Machine-learning estimates, not calculations

RbLaO2(0001) (R-3m)/InVO4(010) (Cmcm) junction by estimated r2SCAN+rVV10 -> W_sep 0.59 J m⁻²
Nb2B3(010) (Cmcm)/ScTaO4(010) (P2/c) junction by estimated r2SCAN+rVV10 (remark: this method failed a lab check: work of separation) -> W_sep 1.85 J m⁻²
CaHI(001) (P4/nmm)/KH(100) (Fm-3m) junction by estimated r2SCAN+rVV10 -> W_sep 0.18 J m⁻²
P63/mmc NiSb(0001) on P63/mmc Hf(10-10) by estimated r2SCAN+rVV10 -> W_sep 3.93 J m⁻²
YPt3(100) (Pm-3m)/SrMg(100) (Pm-3m) junction by estimated r2SCAN+rVV10 -> W_sep 4.17 J m⁻²
Ni2Si(101) (Pnma)/AuSn(0001) (P63/mmc) junction by estimated r2SCAN+rVV10 -> W_sep 2.54 J m⁻²
Ba4Ta2O9(0001) (P63/m)/NaScO2(0001) (R-3m) junction by estimated r2SCAN+rVV10 -> W_sep 1.51 J m⁻²
TaAs2(10-1) (C2/m)/Ni3B(010) (Pnma) junction by estimated r2SCAN+rVV10 -> W_sep 3.37 J m⁻²
MoP(10-11) (P-6m2)/TaN(10-10) (P-62m) junction by estimated r2SCAN+rVV10 -> W_sep 3.83 J m⁻²
BeS(100) (F-43m)/ZnAl2S4(100) (Fd-3m) junction by estimated r2SCAN+rVV10 -> W_sep 2.19 J m⁻²
F-43m InAs(110) on Pnma BaCeO3(010) by estimated r2SCAN+rVV10 -> W_sep 0.71 J m⁻²
I4/mcm W2B(001) on Cmc21 Bi2SiO5(100) by estimated r2SCAN+rVV10 (remark: this method failed a lab check: work of separation) -> W_sep 4 J m⁻²
HfSiO4(110) (I41/amd)/Li2CN2(101) (I4/mmm) junction by estimated r2SCAN+rVV10 -> W_sep 0.5 J m⁻²
Fd-3m LiGa(100) on Pm-3m ScPt3(100) by estimated r2SCAN+rVV10 -> W_sep 3.66 J m⁻²
Fe3Al2Si4(010) (Cmcm)/ZrO2(110) (Fm-3m) junction by estimated r2SCAN+rVV10 (remark: this method failed a lab check: work of separation) -> W_sep 2.6 J m⁻²
YB2(10-11) (P6/mmm)/Ca2ZnN2(110) (I4/mmm) junction by estimated r2SCAN+rVV10 (remark: this method failed a lab check: work of separation) -> W_sep 1.89 J m⁻²
Sc(0001) on HfO2(001) (tetragonal zirconia structure) by estimated r2SCAN+rVV10 (remark: this method failed a lab check: a work of adhesion's change between two substrates) -> W_sep 2.47 J m⁻²
SrMg2Bi2(10-11) (P-3m1)/BN(0001) (P63/mmc) junction by estimated r2SCAN+rVV10 -> W_sep 0.29 J m⁻²
FeNi(001) (P4/mmm)/NiAl(110) (Pm-3m) junction by estimated r2SCAN+rVV10 -> W_sep 3.68 J m⁻²
P63/mmc Nb2GaC(0001) on Pbam Y4C5(100) by estimated r2SCAN+rVV10 -> W_sep 2.35 J m⁻²
P63/mmc Ru(10-11) on P63/mcm Nb5N6(10-10) by estimated r2SCAN+rVV10 -> W_sep 4.68 J m⁻²
LaBi(100) (Fm-3m)/Th(110) (Fm-3m) junction by estimated r2SCAN+rVV10 -> W_sep 1.38 J m⁻²
C2/c BiO2(111) on P-3m1 MgBr2(0001) by estimated r2SCAN+rVV10 -> W_sep 0.25 J m⁻²
MoO2(10-1) (P21/c)/Pd(110) (Fm-3m) junction by estimated r2SCAN+rVV10 -> W_sep 1.76 J m⁻²
P63mc Ru7B3(10-10) on Pm-3n V3Sn(100) by estimated r2SCAN+rVV10 -> W_sep 5.3 J m⁻²
Nd2O2S(0001) (P-3m1)/SrZn2P2(0001) (P-3m1) junction by estimated r2SCAN+rVV10 -> W_sep 1.58 J m⁻²
SrNb4O6(001) (P4/mmm)/SrO(100) (Fm-3m) junction by estimated r2SCAN+rVV10 (remark: this method failed a lab check: work of separation) -> W_sep 0.95 J m⁻²
Sn(101) (I41/amd)/CuAl2(101) (I4/mcm) junction by estimated r2SCAN+rVV10 -> W_sep 1.49 J m⁻²
Cu(100) (Fm-3m)/YNiBi(110) (F-43m) junction by estimated r2SCAN+rVV10 (remark: this method failed a lab check: work of separation) -> W_sep 2.34 J m⁻²
Fe(110) (Im-3m)/Zr2Ni(211) (I4/mcm) junction by estimated r2SCAN+rVV10 -> W_sep 4.43 J m⁻²
Zr3Te(100) (I-4)/ZrTe3(001) (P21/m) junction by estimated r2SCAN+rVV10 -> W_sep 2.06 J m⁻²
Ta5Si3(101) (I4/mcm)/K3P(10-10) (P63/mmc) junction by estimated r2SCAN+rVV10 (remark: this method failed a lab check: work of separation) -> W_sep 1.33 J m⁻²